Compound	Symmetry	Method	R2SCAN gap with the coupling [eV]
CdBe2Se3	C2	ML-r2SCAN + SOC	2.82
HgCdS2	I-42d	ML-r2SCAN + SOC	0.62
Mg-Tschermak orthopyroxene (MgAl2SiO6)	-	ML-r2SCAN + SOC	5.57